Rough figures, taken from calculations and perturbed at random.

We report the approximate r2SCAN average segregation energy per defect for a Σ27(115) grain boundary in Cu, second form, with S in hole 1 as about -0.25 eV.
Here the trap level E_t − E_v (-/2-) for the Y_Zr–Y_Zr center in tetragonal zirconium(IV) silicate (ZrSiO4) (I4_1/amd, No. 141) is given by approximate r2SCAN as about 0.61 eV.
Q: What is the approximate r2SCAN E_seg (relative to bulk Al0.5Ga0.5As) for Al0.5Ga0.5As on (001) GaAs with C substitution for As at the interface (1.56×10¹⁴ atoms/cm²)? A: -0.04 eV.
Property: band offset CBM(GaAs) − CBM(Ge); system: the interface of GaAs on Ge(001); approximate r2SCAN value: about 0.0 eV.
